Approximate values from a learned model for known or invented materials (not simulated directly)

crystal, method, remark, unrelaxed work of separation [J m-2]
crystalline HfMoC2 on amorphous Al2O3, ML-r2SCAN, a learned potential made the glass, 1.4
"crystalline In3WN4 in contact with a-HfO2, with 2 interfacial O atoms per nm²", ML-r2SCAN, a learned potential made the glass, 2.5
"largely disordered Cd3Al in contact with a-HfO2, with 4.5 interfacial O atoms per nm²", ML-r2SCAN, a learned potential made the glass, 3.5
"crystalline Nb3HfC4 in contact with a-ZrO2, with 2 interfacial O atoms per nm²", ML-r2SCAN, a learned potential made the glass, 3.9
crystalline Hf3VN4 on amorphous HfO2, ML-r2SCAN, a learned potential made the glass, 2.5
MoPd in contact with a-HfO2, ML-r2SCAN, a learned potential made the glass, 1.7
Pd3Ni on amorphous HfO2, ML-r2SCAN, a learned potential made the glass, 1.5
"TaTl in contact with a-HfO2, with 4.5 interfacial O atoms per nm²", ML-r2SCAN, a learned potential made the glass, 2.2
"crystalline Ni3Mo in contact with a-HfSiO4, with 2 interfacial O atoms per nm²", ML-r2SCAN, a learned potential made the glass, 1.6
"crystalline NbTaC2 in contact with a-Al2O3, with 7 interfacial O atoms per nm²", ML-r2SCAN, a learned potential made the glass, 1.7
"largely disordered MgSr in contact with a-Al2O3, with 2 interfacial O atoms per nm²", ML-r2SCAN, a learned potential made the glass, 2.8
"Sc3Sr in contact with a-ZrO2, with 4.5 interfacial O atoms per nm²", ML-r2SCAN, a learned potential made the glass, 4.2
"crystalline HfYN2 in contact with a-HfO2, with 7 interfacial O atoms per nm²", ML-r2SCAN, a learned potential made the glass, 4.1
"PtSi in contact with a-Al2O3, with 4.5 interfacial O atoms per nm²", ML-r2SCAN, a learned potential made the glass, 2.8
Pb3Ta on amorphous ZrO2, ML-r2SCAN, a learned potential made the glass, 0.4
CaTi in contact with a-HfO2, ML-r2SCAN, a learned potential made the glass, 3.2